formula  space group  theory  phonon-limited resistivity at 300 K [μΩ cm]
Hf3CrO  Cmcm  ML-DFT (r2SCAN)  95
As5MgZr4  No. 71  ML-DFT (r2SCAN)  39.8
ordered Hf2In1.5Al0.5C  No. 187  ML-DFT (r2SCAN)  17.0
ScSe  No. 225  ML-DFT-PBEsol  46.0
Au2CaSi2  No. 139  ML-PBEsol + SOC  14.4
AuTiZn  No. 62  ML-DFT (r2SCAN)  62
InY5  No. 65  ML-DFT (r2SCAN)  91
La2Te7V  No. 65  ML-DFT-PBEsol  44.8